Output of a DFT surrogate (not first-principles results).

non-crystalline Al<sub>0.88</sub>Hf<sub>0.09</sub>Ta<sub>0.03</sub>O<sub>1.57</sub> | ML-r²SCAN+rVV10 (remark: a learned potential made the glass) | mass density ρ<sub>m</sub>: 4.2 g/cc
amorphous SiO2/HfO2 with an oxide layer of Ta, at 10.9×10¹⁴ cations/cm² | ML-r2SCAN (remark: a learned potential made the glass; this method failed a lab check; the HfO2 is largely crystalline) | change in threshold voltage: -0.22 V
TiCu2Al on Ga2AsP(001) | ML-r²SCAN with HSE06 band edges (remark: this method failed a lab check) | n-type barrier height: 0.8 eV
SrAl2Si2 (P-3m1), (10-11) surface | ML-RPBE | E<sub>ads</sub>(H) from RPBE: 0.1 eV